Estimated by a model fitted to DFT

* I4/mcm Nb5Ge3(110) on Pm-3n V3Sb(100): ML-estimated r2SCAN+rVV10 W_sep 4.13 J m⁻²
* Mo (110)/ZrRh3 (110) stack: ML-estimated r2SCAN+rVV10 W_sep 4.98 J m⁻²
* Pt2Ge3 (100)/NbRu (111) stack: ML-estimated r2SCAN+rVV10 W_sep 3.98 J m⁻²
* P63/mmc Ti2AlN(0001) on P213 PdGa(100): ML-estimated r2SCAN+rVV10 W_sep 3.74 J m⁻²
* Fm-3m Rb2S(110) on Pnma LaCrO3(100): ML-estimated r2SCAN+rVV10 W_sep 0.95 J m⁻²
* Pd5B2 (100)/MnAs (10-10) stack: ML-estimated r2SCAN+rVV10 W_sep 2.13 J m⁻²
* TeO3 (11-20)/Rb2PbCl6 (110) stack: ML-estimated r2SCAN+rVV10 W_sep 0.42 J m⁻²
* Ti5Si3 (0001)/Ag2SiS3 (10-1) stack: ML-estimated r2SCAN+rVV10 (remark: this method failed a lab check: work of separation) W_sep 1.7 J m⁻²
* Ti2C (100)/KGa3 (112) stack: ML-estimated r2SCAN+rVV10 (remark: this method failed a lab check: work of separation) W_sep 2.1 J m⁻²
* Al (111)/K3Bi (10-10) stack: ML-estimated r2SCAN+rVV10 (remark: this method failed a lab check: work of separation) W_sep 0.53 J m⁻²
* Cs (100)/cubic HfO2 (111) stack: ML-estimated r2SCAN+rVV10 (remark: this method failed a lab check: work of separation) W_sep 0.63 J m⁻²
* TiN (100)/TiPtGe (100) stack: ML-estimated r2SCAN+rVV10 (remark: this method failed a lab check: work of separation) W_sep 1.7 J m⁻²
* Ag (001) on top of rhombohedral perovskite-type LaAlO3 (10−10): ML-estimated r2SCAN+rVV10 (remark: this method failed a lab check: a work of adhesion's change between two substrates) W_sep 0.75 J m⁻²
* LaZn (100)/MoGe2 (100) stack: ML-estimated r2SCAN+rVV10 W_sep 2.94 J m⁻²
* Fm-3m LaH2(111) on P-31c Ti6O(10-10): ML-estimated r2SCAN+rVV10 W_sep 2.2 J m⁻²
* I-42m Cu2CdGeTe4(001) on Fm-3m LiF(100): ML-estimated r2SCAN+rVV10 W_sep 0.23 J m⁻²